These calculated values have been blurred a little, so none is exact

Compound  Space group  System  Method  Remark  Result
4H-SiC  -  Cl on C's site next to a vacancy of C  approximate HSE06  Cl_C–v_C(+1) has rearranged away from the named sites  binding energy (positive if they attract) (Cl_C(+1) + v_C(0) → Cl_C–v_C(+1)) 3 eV
ferroelectric orthorhombic HfO2  -  nearest-neighbour configuration of the C-on-O substitution and the Mg_Hf substitutional defect  approximate HSE06  -  binding energy associated with C_O(-2) + Mg_Hf(-2) → C_O–Mg_Hf(-4) -1.41 eV
silicon  -  Ga_Si-Se_Si complex  approximate HSE06  -  binding energy (positive if they attract) (Fermi level at the conduction band's bottom) 0.58 eV
wurtzite GaN  -  O at a site normally held by N next to As at a site normally held by N  approximate HSE06  -  equilibrium binding energy at the valence band's top -0.43 eV
monoclinic ZrO2  P21/c  single Ca atom replacing Zr and the O vacancy on neighbouring sites  approximate HSE06  the host may rearrange around Ca_Zr–v_O(+2); a lower state of Ca_Zr–v_O(+2) may be missing; the host may rearrange around Ca_Zr(0)  binding energy with the Fermi level at the host's own trapped hole's level 0.87 eV
α-quartz SiO2  -  complex of N at an O site and P in place of one Si atom  approximate HSE06  the host may rearrange around N_O–P_Si(-2)  complex binding energy for total charge -2 -0.07 eV
β-Ga2O3  C2/m  carbon atom occupying an oxygen site paired with a Ca_Ga substitution  approximate HSE06  -  binding energy (positive if they attract) (C_O(-1) + Ca_Ga(-1) → C_O–Ca_Ga(-2)) -0.86 eV
zircon-type HfSiO4  -  Al_Si-H_i complex  approximate HSE06  -  neutral complex dissociation energy 6.47 eV
HfZrO4  Pc  Sr on the Hf sublattice and Ta occupying one Hf site side by side, an ordered alloy  approximate HSE06  the host may rearrange around Sr_Hf–Ta_Hf(+2); the host may rearrange around Sr_Hf(+1)  binding energy of the complex formed via Sr_Hf(+1) + Ta_Hf(+1) → Sr_Hf–Ta_Hf(+2) -0.04 eV
θ-Al2O3  -  Si in place of one Al atom paired with interstitial H  approximate HSE06  -  reaction energy gain for Si_Al(+1) + H_i(-1) → Si_Al–H_i(0) 0.7 eV